Surrogate-model predictions

Calculations on a nearest-neighbor Zn_Al–P_N pair in wurtzite aluminum nitride with surrogate HSE (remark: shallow levels aren't counted) yield a transition level above valence band (+1/0) of 1.29 eV.
With surrogate HSE, we obtain for N on O's site next to interstitial Mn in α-Al2O3 (R-3c) (remark: shallow levels aren't counted) a transition level above valence band (0/-1) of 6.35 eV.
Calculations on a nearest-neighbor Cd_Ga–As_Ga pair in 3C-gallium phosphide with ML-predicted HSE yield a binding energy (positive if they attract) (between neutral defects) of 1.69 eV.
Calculations on a nearest-neighbor Si_O–Mg_Zn pair in wurtzite zinc oxide with ML-predicted HSE yield a binding energy (positive if they attract) (Fermi level at the conduction band's bottom) of -0.36 eV.
With estimated HSE, we obtain for a nearest-neighbor O_i–F_i pair in monoclinic zirconia (No. 14) a binding energy (positive if they attract) (Fermi level at mid-gap) of 0.08 eV.
Calculations on a nearest-neighbor Be_i–Cl_O pair in cubic yttrium oxide (No. 206) with estimated HSE yield a binding energy (positive if they attract) (between neutral defects) of 0.36 eV.
Calculations on Mg on In's site next to Na on In's site in bixbyite In2O3 (Ia-3) with ML-estimated HSE yield a binding energy (positive if they attract) (between neutral defects) of 1.22 eV.
Calculations on B on Si's site next to Nb on Si's site in diamond cubic Si (Fd-3m) with estimated HSE yield a binding energy (positive if they attract) (Fermi level at the valence band's top) of 0.59 eV.
With ML-HSE, we obtain for a nearest-neighbor Fe_i–C_O pair in monoclinic gallium oxide a binding energy (positive if they attract) (between neutral defects) of 1.4 eV.
Calculations on In on B's site next to Ti on B's site in cubic BAs (F-43m) with ML-HSE yield a binding energy (positive if they attract) (between neutral defects) of 0.01 eV.
With ML-predicted HSE, we obtain for a nearest-neighbor Sc_Hf–N_O pair in monoclinic hafnium oxide a binding energy (positive if they attract) (Fermi level at the host's own trapped hole's level) of 1.22 eV.
Calculations on cobalt interstitial migration in zincblende zinc selenide (neutral) with ML-estimated HSE yield a migration barrier of 0.28 eV.
Calculations on a nearest-neighbor W_B–Ge_B pair in h-boron nitride (No. 194) with ML-HSE (remark: shallow levels aren't counted) yield a transition level above valence band (+2/+1) of 2 eV.
With ML-HSE, we obtain for a nearest-neighbor Na_i–V_O pair in rutile (titanium dioxide) (remark: shallow levels aren't counted) a transition level above valence band (+3/+1) of 3.03 eV.
With ML-HSE, we obtain for Al on Si's site next to Bi on C's site in 3C-SiC (F-43m) (remark: shallow levels aren't counted) a transition level above valence band (+2/+1) of 0.22 eV.
With ML-HSE, we obtain for Ga on Al's site next to Sn on Al's site in zinc-blende AlAs (F-43m) a binding energy (positive if they attract) (Ga_Al(0) + Sn_Al(+1) → Ga_Al–Sn_Al(+1)) of 0.02 eV.
With surrogate HSE, we obtain for a nearest-neighbor P_In–Ga_O pair in IGZO (No. 10) (ordered alloy phase) (remark: shallow levels aren't counted) a transition level below conduction band (+3/+1) of 1.26 eV.
Calculations on a nearest-neighbor Li_i–Te_As pair in CuAu-I ordered InGaAs2 (No. 115) (ordered alloy phase) with estimated HSE yield a binding energy (positive if they attract) (Fermi level at the valence band's top) of -0.33 eV.
With ML-estimated HSE, we obtain for a nearest-neighbor Be_i–Ge_C pair in diamond (carbon) a binding energy (positive if they attract) (between neutral defects) of 0.07 eV.
Calculations on a nearest-neighbor Be_i–Ga_F pair in fluorite calcium fluoride with ML-HSE yield a binding energy (positive if they attract) (Ga_F(0) + Be_i(+2) → Ga_F–Be_i(+2)) of 1.27 eV.
With ML-predicted HSE, we obtain for a nearest-neighbor N_i–F_N pair in wurtzite gallium nitride a binding energy (positive if they attract) (Fermi level at the conduction band's bottom) of 2.24 eV.
Calculations on a nearest-neighbor Ti_Al–Na_Al pair in rhombohedral perovskite lanthanum aluminate with surrogate HSE yield a binding energy (positive if they attract) (Fermi level at the valence band's top) of -0.07 eV.
With ML-predicted HSE, we obtain for palladium interstitial migration in α-quartz germanium dioxide (+3 charge state) a migration barrier of 0.76 eV.
With ML-HSE, we obtain for a nearest-neighbor Fe_i–C_N pair in β-silicon nitride (remark: shallow levels aren't counted) a transition level above valence band (+2/+1) of 0.89 eV.